Rough figures, taken from calculations and perturbed at random.

Within the approximate r2SCAN approximation, the energy of the lowest-lying structure found with net charge -2 and pair distance 4.47 Å, referenced to the closest pair for the (N(O) + Ga(Zr)) complex in baddeleyite (zirconium dioxide) takes the value 0.15 eV.
Going by approximate r2SCAN, the energy of the lowest-lying structure found with net charge +2 and pair distance 3.56 Å, referenced to the closest pair for the (Sn(C) + S(C)) complex in carbon (C) (No. 227) should be -1.05 eV.
Method: approximate r2SCAN; property: energy of the lowest-lying structure found with net charge +1 and pair distance 3.61 Å, referenced to the closest pair; structure: the (Ti(Si) + N(C)) complex in 4H-silicon carbide (No. 186); value: 0.3 eV.
The approximate r2SCAN data give the energy of the lowest-lying structure found with net charge -2 and pair distance 3.64 Å, referenced to the closest pair for the (Zn(Ga) + N(O)) complex in monoclinic gallium(III) oxide as about -0.19 eV.
At the approximate r2SCAN level, the energy of the lowest-lying structure found with net charge -3 and pair distance 4.94 Å, referenced to the closest pair for the (C(O) + Al(Zr)) complex in monoclinic zirconium dioxide is -0.2 eV.
Using approximate r2SCAN, we find that the energy of the lowest-lying structure found with net charge +3 and pair distance 4.22 Å, referenced to the closest pair for Ge on Y's site next to a vacancy of O in cubic Y2O3 (Ia-3) is 1.06 eV.
As for the (C(As) + B(Ga)) complex in gallium(III) arsenide (GaAs), the energy of the lowest-lying structure found with net charge -1 and pair distance 4.7 Å, referenced to the closest pair with approximate r2SCAN comes out at about -0.28 eV.
Using approximate r2SCAN, we find that the energy of the lowest-lying structure found with net charge -2 and pair distance 5.36 Å, referenced to the closest pair for the (Sr(La) + Ca(La)) complex in rhombohedral perovskite LAO is about 0.1 eV.
The entry for the (W(Hf) + N(O)) complex in ordered Hf0.5Zr0.5O2 (No. 7, an ordered alloy) (remark: a level of N_O–W_Hf may be missing) records the approximate r2SCAN energy of the lowest-lying structure found with net charge +1 and pair distance 3.55 Å, referenced to the closest pair as about 1.5 eV.
We consider the (Sb(Si) + P(Si)) complex in silicon (Si), for which the approximate r2SCAN energy of the lowest-lying structure found with net charge +2 and pair distance 3.85 Å, referenced to the closest pair is about -0.12 eV.
Applied to the (V(Sc) + F(O)) complex in C-type scandia, approximate r2SCAN gives the energy of the lowest-lying structure found with net charge -2 and pair distance 4.0 Å, referenced to the closest pair as 0.51 eV.
Density functional theory with approximate r2SCAN puts the energy of the lowest-lying structure found with net charge 0 and pair distance 4.49 Å, referenced to the closest pair for the (Ta(Hf) + N(O)) complex in monoclinic hafnia at 0.3 eV.
System: the (Ti(Al) + C(N)) complex in aluminum nitride (AlN); functional: approximate r2SCAN; energy of the lowest-lying structure found with net charge 0 and pair distance 4.37 Å, referenced to the closest pair: about 0.8 eV.
At the approximate r2SCAN level, the energy of the lowest-lying structure found with net charge -1 and pair distance 4.3 Å, referenced to the closest pair for a vacancy of In next to a vacancy of O in bixbyite In2O3 (Ia-3) is about 1.54 eV.
In this work, the energy of the lowest-lying structure found with net charge +1 and pair distance 4.33 Å, referenced to the closest pair for Al on Ge's site next to a vacancy of O in rutile GeO2 (P42/mnm) at the approximate r2SCAN level is 0.14 eV.
Result for B on Ga's site next to S on N's site in wurtzite GaN (P63mc), approximate r2SCAN level, energy of the lowest-lying structure found with net charge +1 and pair distance 3.73 Å, referenced to the closest pair: about 0.73 eV.
In this work, the energy of the lowest-lying structure found with net charge 0 and pair distance 3.68 Å, referenced to the closest pair for the (Si(Sc) + N(O)) complex in cubic scandia at the approximate r2SCAN level is about 0.52 eV.
